Properties predicted by machine learning for real and hypothetical materials.

[ML-DFT-r2SCAN] (102) ZnAu2Tb2 surface (space group Pnma): work function Φ = 3.41 eV
[ML-r²SCAN+rVV10 with HSE06 band edges] ZnCd7Te8 (space group F-43m), Sm replacing Cd (Sm_Cd) (remark: further charges may be stable; 4f levels left out): trap level E_t − E_v (+1/0) = 1.60 eV
[ML-r²SCAN+rVV10] ScMgRbBr6 (space group P312): formation energy per atom = -1.88 eV/atom
[ML-DFT-r2SCAN] (010) Ir3La3Si7 surface (space group Cccm): surface energy = 1.41 J/m2